Calculated results with some random noise added

[approximate r2SCAN meta-GGA] polar orthorhombic HfO2 [Pca2_1, No. 29], Mn_i migration, triply positive, unpaired electrons: 4 (remark: r2SCAN's barrier changed by +0.44 eV from the smaller supercell to the larger, so it may not be converged in the cell's size): barrier to migration in the [0 0 1] direction = 2.51 eV
[approximate HSE06 hybrid DFT] 4H-SiC, F at the C position paired with Ti at the Si position (F_C–Ti_Si): Eb for F_C^{•} + Ti_Si^{×} -> (F_C-Ti_Si)^{•} (isolated defects minus complex) = 0.9 eV
[approximate HSE06 hybrid DFT] corundum (Al2O3), C at the O position paired with Zn at the Al position (C_O–Zn_Al) (remark: C_O–Zn_Al(-2) is lower with its parts further apart): (−1/−2) charge transition level above the VBM = 4.73 eV
[approximate HSE06 hybrid DFT] beta-Ga2O3 [C2/m], Fe on Ga's site next to N on O's site: Eb for Fermi energy at mid-gap (isolated defects minus complex) = -0.33 eV
[approximate HSE06 hybrid DFT] wurtzite GaN [P63mc], Sc on Ga's site next to Sc on Ga's site: Eb for neutral defects (isolated defects minus complex) = -0.32 eV
[approximate r2SCAN meta-GGA] HfSiO4 [I41/amd], W migration by the interstitial mechanism, zircon-type, charge +6: barrier to migration in the [0 0 1] direction = 1.13 eV
[approximate HSE06 hybrid DFT] diamond cubic Si [Fd-3m, No. 227], Au substitutional paired with a Se substitutional (Au_Si–Se_Si): Eb for Fermi energy at the valence band edge (isolated defects minus complex) = 1.08 eV
[approximate HSE06 hybrid DFT] HfZrO4 [Pc, No. 7], W at the Hf position paired with a vacancy on the Zr sublattice (W_Hf–V_Zr), alloy with ordered site occupancy (remark: v_Zr can rearrange into a lower defect; a level of W_Hf–v_Zr may be missing): Eb for W_Hf^{•} + V_Zr′′′′ -> (W_Hf-V_Zr)′′′ (isolated defects minus complex) = 1.28 eV